Estimates, from a fitted model

For each compound: ML-estimated lattice parameter [Angstrom]; ML-estimated Debye temperature Θ_D [K]; ML-estimated formation enthalpy [eV/atom]; ML-estimated bulk modulus K [GPa]
tetragonal manganese diantimonide (I4/mcm): 6.71 240 -0.12 49
Fd-3m HoRu4Sc: 6.58 268 -0.34 190
cubic Nb3.48Ge0.52 (Pm-3n): 5.470 315 -0.17 180
trigonal Rh9S2V3 (P-3m1): 5.294 372 -0.46 220
hexagonal InNiYb (P-62m): 7.41 222 -0.46 80
cubic Sc0.89Hf0.11Al3 (Pm-3m): 4.055 562 -0.47 90
tetragonal Ag2CoSe4Sn (I-42m): 5.832 180 -0.29 48
cubic AgC4N4Sb (P-43m): 8.18 123 0.55 16